Estimated by a model fitted to DFT

* cubic ScAuSn(100) covered by fcc Cu(111): ML-predicted r2SCAN+rVV10 (remark: this method failed a lab check: work of separation) work of separation 2.22 J/m²
* tetragonal Hf$_2$Si(001) covered by cubic HfC(100): ML-predicted r2SCAN+rVV10 work of separation 3.66 J/m²
* pyrite CuS$_2$(110) covered by hexagonal MoP(10-10): ML-predicted r2SCAN+rVV10 work of separation 0.97 J/m²
* hexagonal MoS$_2$(0001) covered by trigonal Co$_2$AlSi$_2$(0001): ML-predicted r2SCAN+rVV10 (remark: this method failed a lab check: work of separation) work of separation 0.37 J/m²
* cubic CaSe(100) covered by cubic Rb$_2$Te(110): ML-predicted r2SCAN+rVV10 work of separation 0.33 J/m²
* orthorhombic BiTi$_8$O$_7$(010) covered by face-centered cubic Pt(100): ML-predicted r2SCAN+rVV10 work of separation 3.83 J/m²
* orthorhombic ThSe$_2$(100) covered by full-Heusler Co$_2$FeAl(100): ML-predicted r2SCAN+rVV10 (remark: this method failed a lab check: work of separation) work of separation 2.19 J/m²
* P42/mnm CoGa3(001) on Fm-3m NdTe(100): ML-predicted r2SCAN+rVV10 work of separation 1.81 J/m²